Machine-learning estimates for real and hypothetical materials (not simulated directly).

Formula	Symmetry	Theory	Remark	Predicted band gap [eV]
Li4La3Ag4As6	Cm	ML-DFT (r2SCAN)	-	0.00
Ir7Sc3P4	P4/mbm, no. 127	ML-DFT (r2SCAN)	-	0.00
Bi6Ni4VO16	P4/ncc, no. 130	ML-r2SCAN+U	-	0.12
Be2B2O5	Cm, no. 8	ML-DFT (r2SCAN)	-	7.47
TcLi3O4	Pmmn, no. 59	ML-DFT (r2SCAN)	-	0.95
PdAg9Zr7Mg7La5	Cm, no. 8	ML-DFT (r2SCAN)	-	0.00
RbP3O8	Cm	ML-r2SCAN+U	-	5.87
Mg7SrB16	P6/mmm, no. 191	ML-DFT (r2SCAN)	-	0.00
RhCr2Se6	P42/mnm	ML-DFT (r2SCAN)	-	0.00
Sc2InNdO6	P4_2/nmc, no. 137	ML-DFT (r2SCAN)	4f levels left out	4.19
Ru5Mg6Ge	Immm, no. 71	ML-DFT (r2SCAN)	-	0.00
PtRu5Cr6	Immm, no. 71	ML-DFT (r2SCAN)	-	0.00